Approximate values from a learned model for known or invented materials (not first-principles results)

At the ML-DFT (r2SCAN) level, MgFe<sub>2</sub>GeN<sub>4</sub> (I-4) shows a bulk modulus K of 173 GPa.

At the ML-DFT (r2SCAN) level, ScGa<sub>2</sub>Ag<sub>8</sub> (C2/m) shows a predicted E<sub>gap</sub> of 0.00 eV.

At the ML-r2SCAN+U level, PbFe(RuO<sub>3</sub>)<sub>2</sub> (C2/c) shows a m<sub>h</sub> of 3.4 m0.

At the ML-DFT (r2SCAN) level, Co<sub>2</sub>In (I4/mcm) shows an average linear thermal expansivity at T = 300 K of 17.1 ×10⁻⁶ K⁻¹.

According to ML-r2SCAN+U, CaFeBaF<sub>6</sub> (P4<sub>2</sub>nm) has a m<sub>h</sub> of 48 m0.

At the ML-HSE06 + spin-orbit coupling level, a SiGe (65.625% Ge)/SiGe (43.75% Ge) heterostructure, strained to Ge (110) (remark: this method failed a lab check) shows a valence band offset (Si<sub>0.34375</sub>Ge<sub>0.65625</sub> relative to Si<sub>0.5625</sub>Ge<sub>0.4375</sub>) of 0.13 eV.

According to ML-r2SCAN+U+rVV10, VYInCl₆ (#163) has a m<sub>h</sub> of 8.0 m0.

According to ML-HSE06 + spin-orbit coupling, an In<sub>0.25</sub>Al<sub>0.1875</sub>Ga<sub>0.5625</sub>As/InP heterostructure, strained to GaAs (001) (remark: this method failed a lab check) has a valence band offset (In<sub>0.25</sub>Al<sub>0.1875</sub>Ga<sub>0.5625</sub>As relative to InP) of 0.30 eV.

According to an ML model of the study of adsorption in HSE06 (starting from r2SCAN's structures), the (1-24) surface of RbPaV2O8 (P-1) has a ΔE_H* (HSE06) of -0.42 eV.

At the ML-r2SCAN+rVV10 level, the NdS(100)/YOF(0001) interface (remark: this method failed a lab check) shows a work of separation of 0.47 J/m^2.

At the ML-r2SCAN+rVV10 level, the InF<sub>3</sub>(01-12)/LiC(101) interface (remark: this method failed a lab check) shows a work of separation of 0.87 J/m^2.

According to ML-r2SCAN+rVV10, the AgBr(100)/BeSnO<sub>3</sub>(10-14) [R-3c] interface (remark: this method failed a lab check) has a work of separation of 0.71 J/m^2.

According to ML-DFT (r2SCAN), the (0 0 1) surface of Ag<sub>2</sub>CrCO<sub>2</sub>F<sub>6</sub> (P-1) has an E<sub>surf</sub> of 0.13 J/m^2.

At the ML-DFT (r2SCAN) level, CaBaSn (Pnma) (remark: without LO-TO splitting) shows a highest Γ-point phonon frequency of 171 cm-1.

At the ML-DFT (r2SCAN) level, the (20-25) surface of La<sub>2</sub>Ga<sub>2</sub>Se (R-3m) shows an E<sub>surf</sub> of 0.95 J/m^2.

At the ML-DFT (r2SCAN) level, Sc2Pt3Hf5 (P-6m2) shows a bulk modulus K of 134 GPa.

According to ML-r2SCAN with HSE06 band edges, Mg on Cu's site in CuVO3 (R-3) (remark: further charges may be stable) has an E(+/0) - E<sub>VBM</sub> of 1.20 eV.

At the ML-hybrid DFT (HSE06) level, Tl<sub>4</sub>Sr<sub>8</sub>PdNb<sub>10</sub>MoO<sub>40</sub> (P4/m) shows a predicted E<sub>gap</sub> of 1.92 eV.

At the ML-DFT (r2SCAN) level, Ti<sub>12</sub>SbTe<sub>3</sub>As<sub>2</sub> (P-6m2) shows a ħω_p of 2.10 eV.

According to ML-r2SCAN+rVV10 with HSE06 band edges, orthorhombic Bi<sub>2</sub>O<sub>3</sub>(101) with a trigonal GeO<sub>2</sub>(10-10) overlayer, coincidence cell 2 has a valence band offset (GeO<sub>2</sub> relative to Bi<sub>2</sub>O<sub>3</sub>) of -2.14 eV.

At the ML-DFT (r2SCAN) level, the (40-41) surface of Hf4Th5Tl2GaN8 (P-6m2) shows an E<sub>surf</sub> of 1.38 J/m^2.

According to ML-HSE06 + spin-orbit coupling, an InAlAs (37.5% In)/SiGe (46.875% Ge) heterostructure, strained to Si<sub>0.625</sub>Ge<sub>0.375</sub> (001) (remark: this method failed a lab check) has a valence band offset (In<sub>0.375</sub>Al<sub>0.625</sub>As relative to Si<sub>0.53125</sub>Ge<sub>0.46875</sub>) of -0.19 eV.

At the ML-DFT (r2SCAN) level, non-crystalline Si<sub>18.9</sub>Y<sub>14.5</sub>Ti<sub>2.9</sub>O<sub>60.5</sub>N<sub>3.2</sub> (remark: a learned potential made the glass) shows a predicted band gap (tail states included) of 3.10 eV.

According to ML-r2SCAN+rVV10 with HSE06 band edges, Cu(001)/ZrO<sub>2</sub>(101) (tetragonal zirconia type) has a φ<sub>Bn</sub> of 1.56 eV.

At the ML-r2SCAN+rVV10 level, non-crystalline silicon boron phosphorus oxide (Si<sub>0.52</sub>B<sub>0.41</sub>P<sub>0.07</sub>O<sub>1.83</sub>) (remark: a learned potential made the glass) shows a formation energy relative to the pure elements of -2.75 eV atom⁻¹.

According to ML-DFT (r2SCAN), Ti<sub>3</sub>B<sub>4</sub> (P-4m2) has a room-temperature resistivity of 13.4 μΩ-cm.

At the ML-r2SCAN+rVV10 level, the (2 1 3) surface of Be<sub>3</sub>Cl<sub>2</sub>F<sub>4</sub> (I4/mmm) shows an ionization energy of 8.11 eV.

According to ML-r2SCAN+rVV10 with HSE06 band edges, O-site N (N<sub>O</sub>) in NiO<sub>2</sub> (nickel dioxide) (P-3m1) (remark: further charges may be stable) has an E(0/−) - E<sub>VBM</sub> of 1.59 eV.

At the ML-DFT (r2SCAN) level, ZrSc<sub>3</sub>Te<sub>2</sub>As<sub>2</sub> (I422) shows a ΔH<sub>f</sub> of -1.38 eV atom⁻¹.

At the ML-DFT (r2SCAN) level, non-crystalline silicon aluminum strontium oxide (Si<sub>0.49</sub>Al<sub>0.41</sub>Sr<sub>0.1</sub>O<sub>1.695</sub>) (remark: a learned potential made the glass) shows an energy of formation (E<sub>form</sub>) of -3.06 eV atom⁻¹.

According to ML-DFT (r2SCAN), Zr<sub>3</sub>V<sub>2</sub>Sn<sub>3</sub> (P6<sub>3</sub>/mcm) has a bulk modulus K of 110 GPa.

At the ML-hybrid DFT (HSE06) level, a vacancy on the N sublattice (V<sub>N</sub>) in Be<sub>2</sub>Sn<sub>2</sub>N<sub>3</sub>P (C2) (remark: further charges may be stable) shows an E(0/−) - E<sub>VBM</sub> of 1.96 eV.